Values estimated by a neural network for possibly hypothetical materials (not simulated directly)

ML-r2SCAN+rVV10 gives Te6Pd2Pt3Au (#65) a formation energy of -0.28 eV atom⁻¹. ML-r2SCAN+rVV10 with HSE06 band edges predicts that h-BN monolayer supported on Bi (01-12) (remark: this method failed a lab check) has an electron Schottky barrier of 2.90 eV.